Calculated results with some random noise added

formula	system	functional	E_bind for F_N[2+] + v_Ga[0] ⇌ (F_N-v_Ga)[2+] (positive = bound) [eV]
hexagonal GaN	F_N–v_Ga	approximate HSE06	1.72